Surrogate-model predictions

- cubic PaIr3(100) deposited on cubic Na2O(111): surrogate r2SCAN+rVV10 (remark: this method failed a lab check: work of separation) work of separation W_sep 1.2 J m-2